Machine-learning estimates, not calculations

{"formula": "4H-SiC", "case": "first-neighbour pair formed by the O_Si substitutional defect and an interstitial Ni atom", "xc": "estimated HSE06", "remark": "shallow levels aren't counted", "ε(-1/-2) referenced to the valence band edge [eV]": 2.71}